ML-r2SCAN+rVV10 gives Bi<sub>2</sub>MgO<sub>4</sub> (C2/m, monoclinic) (at 300 kelvin) a constant-volume heat capacity of 2.31 MJ/(m³ K). ML-r2SCAN+rVV10 predicts that Ca<sub>5</sub>OS<sub>4</sub> (I4, tetragonal) has a minimum lattice thermal conductivity κ<sub>min</sub> of 1.09 W m⁻¹ K⁻¹. ML-r2SCAN meta-GGA gives Ni<sub>3</sub>MgBa<sub>2</sub>As<sub>4</sub> (P-4m2, tetragonal) a longitudinal sound velocity v<sub>L</sub> of 4.58 km s⁻¹. ML-r2SCAN meta-GGA gives GaAlBa<sub>2</sub> (F-43c, cubic) a Debye velocity of 2.12 km s⁻¹. ML-r2SCAN+rVV10 with HSE06 band edges predicts that orthorhombic GeSe(100)/PbFCl-type LaSF(001) has a conduction-band offset (film minus the substrate) of 0.96 eV. ML-r2SCAN+rVV10 predicts that V4Te6SeS (Pnma) has an imaginary dielectric function ε<sub>2</sub> (interband only) at 0.75 eV of 18.4. ML-r2SCAN+rVV10 gives ScLiTe<sub>2</sub> (P6<sub>3</sub>/mmc, hexagonal) a vibrational zero-point energy of 27.2 meV atom⁻¹. ML-r2SCAN meta-GGA gives Ni<sub>3</sub>Pr<sub>4</sub>C<sub>5</sub> (C2/m, monoclinic) a longitudinal sound velocity v<sub>L</sub> of 4.90 km s⁻¹. ML-r2SCAN+rVV10 shifted to the HSE06 gap predicts that ScLuYLaTe<sub>6</sub> (P2<sub>1</sub>, monoclinic) has a direct optical absorption onset E<sub>onset</sub> at 10 μm⁻¹ of 2.27 eV. ML-r2SCAN meta-GGA gives GaWMo<sub>2</sub> (P4/mmm, tetragonal) a small-sphere absorption in water over the 400–700 nm range of 8.54 μm²/μm³. ML-r2SCAN meta-GGA predicts that BaPtSn4 (Cmcm) has a Re(ε) at 633 nm of -10.2. ML-r2SCAN meta-GGA gives Rh<sub>3</sub>PdSi<sub>8</sub> (Pm-3m, cubic) a DOS at the Fermi level of 0.270 per eV per atom. ML-r2SCAN meta-GGA predicts that TcNaCsF<sub>6</sub> (P-31c, trigonal) has a universal elastic anisotropy index of 1.11. ML-r2SCAN+U+rVV10 shifted to the HSE06 gap predicts that CoAgTlI<sub>4</sub> (I-4, tetragonal) has a n<sub>o</sub>(589 nm) of 2.32. ML-r2SCAN meta-GGA gives Sn<sub>4</sub>Ir<sub>2</sub>Y<sub>3</sub> (C2/m, monoclinic) an elastic stiffness constant C<sub>13</sub> of 49 GPa. ML-r2SCAN+U gives MoAgF<sub>5</sub> (Pm, monoclinic) a predicted smallest direct gap of 1.67 eV.